Output of a DFT surrogate

When a nitrogen vacancy (V_N) in Na8N2Se [I41md, tetragonal] is calculated with ML-r²SCAN with HSE06 band edges (remark: further charges may be stable), the (+1/0) defect level above the top of the valence band is 1.6 eV.

We ran ML-r2SCAN meta-GGA on the (10-10) surface of CaZnOSe [P63mc] and found that its ionization potential (IP) is 5.3 eV.

We ran ML-r2SCAN meta-GGA on W0.48P0.32B0.2O2.54 glass (remark: a learned potential made the glass) and found that its static dielectric constant ε0 is 8.

When the Tb-Zn-In compound TbZnIn2 [Cmcm, orthorhombic] is calculated with ML-r2SCAN meta-GGA (remark: without LO-TO splitting), the highest phonon wavenumber at q = 0 (without LO–TO splitting) is 184 cm^-1.

When the interface of Si1−xGex (x = 0.84375) with In0.4375Al0.25Ga0.3125P, coherently strained to (001)-oriented Si0.75Ge0.25 is calculated with ML-HSE06+SOC (remark: this method failed a lab check), the barrier height for holes going from Si0.15625Ge0.84375 to In0.4375Al0.25Ga0.3125P is 1.0 eV.

We ran ML-r²SCAN+U on La2NiSnO6 [P21/c] and found that its E_f is -2.8 eV/atom.

When monolayer MoS2 on Pd(111) is calculated with ML-r²SCAN+rVV10 with HSE06 band edges (remark: this method failed a lab check), the Schottky barrier Φn is 0.9 eV.

We ran ML-HSE06 hybrid DFT on LaGaO3 [Pnma] and found that its electronic part of the relative permittivity (εel) is 4.3.

When Zn3Ni3Ag3Te2S [F-43m, cubic] is calculated with ML-r2SCAN meta-GGA, the E_f is -0.1 eV/atom.

We ran ML-r2SCAN meta-GGA on the Sc-Pd-Ga compound Sc2Pd2Ga3 [C2/m, monoclinic] and found that its predicted band gap Eg is 0.0 eV.

When the Hf-Pd-Zr compound HfPdZr6 [Immm, orthorhombic] is calculated with ML-r2SCAN meta-GGA, the E_f is -0.1 eV/atom.

When the ZrO2–crystalline MoWC2 interface is calculated with ML-r2SCAN meta-GGA (remark: a learned potential made the glass; this method failed a lab check), the effective work function is 4.2 eV.

When the Cu3Au (110)/Mg2NF (101) interface is calculated with ML-r²SCAN+rVV10 (remark: this method failed a lab check), the W_sep is 1.5 J/m^2.

When a film of Cu (001) on CaF2 (110) is calculated with ML-r²SCAN+rVV10 with HSE06 band edges, the Schottky barrier Φn is 4.2 eV.

When the yttrium indium platinum carbide Y3InPt2C3 [Cm, monoclinic] is calculated with ML-r²SCAN, from the Fermi surface, the mean plasma frequency is 3.3 eV.

When Zr0.38Hf0.27Si0.2W0.15O2.15 glass is calculated with ML-r²SCAN with HSE06's shift (remark: a learned potential made the glass; this method failed a lab check), the predicted band gap energy by the Tauc method is 4.4 eV.

We ran an ML model of the study of a defect (r²SCAN, against HSE06's band edges) on Fe on Co's site in CoSbS [P213] (remark: further charges may be stable) and found that its E_form (mid-gap Fermi level, growth conditions favoring the defect) is 0.7 eV.

When the calcium actinium aluminum oxide CaAcAl3O7 [P21, monoclinic] is calculated with ML-r2SCAN meta-GGA, the me* is 0.5 m_0.

We ran ML-r²SCAN+rVV10 on Al0.51La0.27Hf0.22O1.61 glass (remark: a learned potential made the glass) and found that its dens. is 5.7 g cm⁻³.

When a chlorine substitutional on oxygen (Cl_O) in lutetium titanium oxide Lu2Ti4O11 [C2/c, monoclinic] (defect formation energy minimized over growth conditions) is calculated with ML-r²SCAN with HSE06 band edges (remark: further charges may be stable), the E_form (EF at midgap) is 0.5 eV.

We ran ML-r²SCAN+rVV10 on P63/mmc Sm(0001) on Fm-3m ZrO2(111) (remark: this method failed a lab check) and found that its W_sep is 1.8 J/m^2.

We ran ML-DFT (PBEsol) on Sn5CoGa2 [Pbam] and found that its predicted band gap Eg is 0.0 eV.

When the interface of InP with Ge, coherently strained to (001)-oriented In0.125Al0.875Sb is calculated with ML-HSE06+SOC (remark: this method failed a lab check), the barrier height for electrons going from InP to Ge is -0.4 eV.

When amorphous Fe60B26Mg14 oxynitride with 10% N is calculated with ML-r²SCAN+rVV10 (remark: a learned potential made the glass), the Young's modulus E is 91 GPa.